# Machine-learning estimates for materials that may not exist (not calculations)

ML-r2SCAN+U predicts that monoclinic YCa$_{3}$Te$_{4}$O$_{12}$ (Pm) has an elastic constant C$_{13}$ of 35 GPa.

ML-r²SCAN predicts that monoclinic Ba-Ir-Sn compound Ba$_{2}$Ir$_{2}$Sn (C2/c) has an elastic constant C$_{13}$ of 52 GPa.

ML-r²SCAN predicts that In4Ga5Sn (P4/nmm) has an elastic constant C$_{13}$ of 42 GPa.

ML-r²SCAN predicts that tetragonal Ti$_{2}$Zn$_{2}$Cu$_{7}$Si$_{8}$Pt (P4mm) has an elastic constant C$_{13}$ of 117 GPa.

ML-r²SCAN predicts that tetragonal La-Cu-Ni-Au compound La$_{32}$Cu$_{7}$Ni$_{4}$Au (I$\bar{4}$2d) has an elastic constant C$_{13}$ of 27 GPa.

ML-r2SCAN+rVV10 predicts that monoclinic C$_{9}$H$_{12}$Si$_{3}$S (P2$_{1}$) has an elastic constant C$_{13}$ of 8 GPa.

ML-r²SCAN predicts that Pt5InCa (P4/mmm) has an elastic constant C$_{13}$ of 135 GPa.

ML-r²SCAN gives orthorhombic hafnium tungsten carbide Hf$_{2}$WC$_{3}$ (Pnma) an elastic constant C$_{13}$ of 164 GPa.